crystal, symmetry, method, estimated band gap [eV]
Ca2Lu2Ge2Te, R3m, ML-r²SCAN, 0.0